Crystal	Space group	Theory	C13 [GPa]
ordered Mg0.5Cd0.5	P4/nmm	ML-r²SCAN	40
Zr2Ni6Cu	C2/m	ML-r²SCAN	128